According to ML-r2SCAN+rVV10 with HSE06 band edges, monolayer tin monosulfide in contact with niobium nitride (100) (remark: this method failed a lab check) has an Ec − EF at the interface of 0.53 eV.